ML-r2SCAN+rVV10 gives monoclinic SrTeMgGeSiO7 [#4] a modulus of rigidity (G) of 38.2 GPa.
ML-r2SCAN+rVV10 gives LiAl5Tl3Te3I13 [Cm] a modulus of rigidity (G) of 5.4 GPa.
ML-r²SCAN predicts that trigonal ordered Si2.25Ge0.75C [#143] has a modulus of rigidity (G) of 94 GPa.
ML-r²SCAN predicts that trigonal Zr2AuZn6 [#164] has a modulus of rigidity (G) of 34.3 GPa.